Values estimated by a neural network for known or invented materials (not calculations):

Calculations on a Cu$_2$ZnSiTe$_3$Pu(100) slab (P1, triclinic) with ML-r2SCAN yield a surface energy per unit area of 0.39 J m⁻².

With ML-r2SCAN, we obtain for tantalum zinc nitride (Ta$_{12}$Zn$_7$N) (R3, rhombohedral) a predicted band gap of 0.00 eV.

Calculations on intermetallic Mg$_2$InBi$_2$ (P-3m1, trigonal) with ML-r2SCAN yield a shear modulus of 10.5 GPa.

Calculations on neutral V$_{Fe}$ in iron oxide (Fe$_2$O$_3$) (Pbcn, orthorhombic) (Fe-rich conditions) with ML-r2SCAN yield a formation enthalpy of 6.03 eV.

Calculations on amorphous Mo80Ta20 with ML-r2SCAN (remark: a learned potential made the glass) yield a ΔE$_{form}$ of 0.28 eV/atom.

With ML-r2SCAN, we obtain for Co at infinite dilution in Ru (P6$_3$/mmc, hexagonal) a ΔH$_{sol}$ (elemental solute reference) of 0.57 eV.

With ML-PBEsol, we obtain for titanium lanthanum hydride (Ti$_3$La$_2$H$_2$) (I4/mmm, tetragonal) a shear modulus of 25.4 GPa.

With ML-r²SCAN with HSE06 band edges, we obtain for Mg$_{Al}$ in gallium aluminum nitride (GaAl$_3$N$_4$) (P-43m, cubic) (remark: further charges may be stable) a (+/0) donor level above the valence band of 0.30 eV.

With ML-r²SCAN+rVV10, we obtain for La$_{0.84}$Mg$_{0.16}$O$_{1.42}$ glass (remark: a learned potential made the glass) a mass density ρ$_m$ of 5.93 g/cc.

With ML-r²SCAN+rVV10, we obtain for cadmium zinc selenide (CdZn$_4$Se$_5$) (R3m, rhombohedral) an E$_f$ of -0.79 eV/atom.

With ML-r²SCAN+rVV10 with HSE06 band edges, we obtain for monolayer SnS2 on Pb(111) (remark: this method failed a lab check) a Schottky barrier height for electrons of 0.16 eV.

With ML-r²SCAN with HSE06 band edges, we obtain for ErS on α-Ga2O3(0001) (remark: this method failed a lab check; 4f levels left out) a Schottky barrier height for electrons of 0.11 eV.

Calculations on migration of the Au vacancy in intermetallic AuNi (Pm-3m, cubic) (path: the easiest) with ML-r²SCAN on a learned potential's paths yield an activation energy for migration of 0.56 eV.

With ML-r2SCAN, we obtain for the Pd–Cu antisite pair in intermetallic Cu$_3$Pd$_4$ (Ia-3d, cubic) (charge: 0) a close anti-site pair energy of 0.39 eV.

With ML-r²SCAN+U, we obtain for potassium hafnium molybdenum oxide (K$_2$HfMo$_2$O$_9$) (P4$_2$/m, tetragonal) a shear modulus of 19.8 GPa.

With ML-r2SCAN, we obtain for NbSiO$_4$ (Pmmn, orthorhombic) an optical dielectric constant of 4.22.

Calculations on tantalum vanadium telluride (TaVTe$_3$) (P6$_3$/mmc, hexagonal) with ML-r²SCAN, quasi-harmonic to first order yield an α$_V$/3 at room temperature (r2SCAN) of 12.5 ppm/°C.

Calculations on amorphous Hf63Si24Lu13 oxynitride with 11% N with ML-r²SCAN with HSE06's shift (remark: a learned potential made the glass; this method failed a lab check) yield a predicted Tauc optical gap of 4.63 eV.

Calculations on the β-AlIn$_x$Ga$_{1-x}$O$_3$ (x = 0.5)–β-Al$_{0.5}$In$_{0.25}$Ga$_{1.25}$O$_3$ heterointerface on β-AlIn$_{0.5}$Ga$_{0.5}$O$_3$(010) with an ML model of a dielectric-dependent hybrid+SOC (remark: this method failed a lab check) yield a CBO (β-Al$_{0.5}$In$_{0.25}$Ga$_{1.25}$O$_3$ relative to β-AlIn$_{0.5}$Ga$_{0.5}$O$_3$) of 0.16 eV.

With ML-r²SCAN+rVV10, we obtain for barium ytterbium sulfide (BaYbS$_2$) (Im-3m, cubic) a plasma frequency ω$_p$ of 0.95 eV.

With ML-r²SCAN, from the Fermi surface, we obtain for HfZrOs2 (Amm2) a direction-averaged plasma frequency of 3.56 eV.

Calculations on Pmc21 InGaN2(110) [wurtzite (10-10)] on Pm-3m SrTiO3(100) with ML-r²SCAN+rVV10 (remark: this method failed a lab check) yield an ideal work of separation of 2.05 J m⁻².

With ML-r2SCAN, we obtain for magnesium iridium germanide (MgIrGe) (Pnma, orthorhombic) a predicted band gap of 0.00 eV.

Calculations on K3As4P3 (R3) with ML-r2SCAN yield an ε$_∞$ (r2SCAN) of 5.16.

Calculations on a (11-20)-oriented surface of iridium aluminum oxide (IrAlO$_3$) (P6$_3$/mmc, hexagonal) with ML-RPBE yield an E$_{ad}$ of H using RPBE of -0.77 eV.

Calculations on a Co$_2$B(110) (I4/mcm)/Sr$_4$P$_2$O(001) (I4/mmm) stack with ML-r²SCAN+rVV10 (remark: this method failed a lab check) yield an ideal work of separation of 1.95 J m⁻².

Calculations on neutral V$_{W}$ in W$_5$Si$_3$N (P6$_3$/mcm, hexagonal) (W-rich conditions) with ML-r2SCAN yield a formation enthalpy of -0.04 eV.

With ML-r²SCAN with HSE06 band edges, we obtain for As$_{Cr}$ in rubidium chromium oxide (Rb$_2$Cr$_2$O$_7$) (P2$_1$/c, monoclinic) (remark: further charges may be stable) a (0/-) acceptor level above the valence band of 2.34 eV.

With an ML model of a learned potential, we obtain for Te$_{0.87}$Y$_{0.13}$O$_x$N$_y$ glass (N/(N+O) = 0.3) a ρ$_{mass}$ of 4.80 g/cc.

Calculations on a film of MgPd(110) (Pm-3m) on Pb$_2$ZrTiO$_6$(110) (I4mm) [perovskite (100)] with ML-r²SCAN+rVV10 with HSE06 band edges (remark: this method failed a lab check) yield a Schottky barrier height for electrons of 0.50 eV.

With ML-r2SCAN, we obtain for Y3GaSe2 (Immm) a predicted band gap of 0.00 eV.

With ML-r²SCAN+rVV10, we obtain for Sc2S3 (P1) a shear modulus of 40.2 GPa.